Rough figures, taken from calculations and perturbed at random

Formula & Case & Theory & Binding energy of the complex (neutral pair from neutral constituents, energy cost of separating the pair) [eV] \\
\hline
rutile GeO$_2$ & $\mathrm{Si_{Ge}}$–$\mathrm{F_{O}}$ complex & approximate HSE06 hybrid DFT & -0.07 \\